Cs<sub>4</sub>SrCaH<sub>8</sub> (space group I4/mmm) by ML-r2SCAN meta-GGA => ε(0) 8.9
NaCaBr3Cl2 (space group Pnma) by ML-r²SCAN and r²SCAN+rVV10 => ε(0) 11.4
BaSrOS (space group R3m) by ML-r²SCAN and r²SCAN+rVV10 => ε(0) 14.4
NpTaO<sub>4</sub> (space group P2/c) by ML-r2SCAN meta-GGA => ε(0) 20.7
Gd<sub>2</sub>O<sub>2</sub>(SO<sub>4</sub>) (space group C2/c) by ML-r2SCAN meta-GGA => ε(0) 13.8
NaBa<sub>4</sub>Al<sub>2</sub>B<sub>8</sub>O<sub>18</sub>Br<sub>3</sub> (space group P4<sub>2</sub>nm) by ML-r2SCAN meta-GGA => ε(0) 7.8
K<sub>3</sub>SbO<sub>3</sub> (space group Cm) by ML-r2SCAN meta-GGA => ε(0) 7.0
Zn<sub>3</sub>Ge<sub>9</sub>B<sub>6</sub>N<sub>20</sub> (space group Ima2) by ML-r2SCAN meta-GGA => ε(0) 9.2
Na<sub>6</sub>TeO<sub>6</sub> (space group R-3) by ML-r2SCAN meta-GGA => ε(0) 7.5
Sr2VB3O9 (space group P21) by ML-r2SCAN meta-GGA => ε(0) 8.6
KAs<sub>4</sub>O<sub>6</sub>I (space group P6/mmm) by ML-r²SCAN and r²SCAN+rVV10 => ε(0) 10.6
Sm<sub>3</sub>ScTe<sub>3</sub>O<sub>3</sub> (space group P1) by ML-r2SCAN meta-GGA => ε(0) 19.7
Y<sub>3</sub>Bi<sub>5</sub>O<sub>12</sub> (space group I-43m) by ML-PBE0 => ε(0) 19.6
CsRb<sub>2</sub>Sc<sub>2</sub>InO<sub>6</sub> (space group C2) by ML-r2SCAN meta-GGA => ε(0) 13.2
Cs<sub>4</sub>Y<sub>3</sub>ScSe<sub>5</sub>S<sub>3</sub> (space group P-1) by ML-r2SCAN meta-GGA => ε(0) 13.0
Ag2CdNbTe4 (space group I-42m) by ML-HSEsol => ε(0) 10.2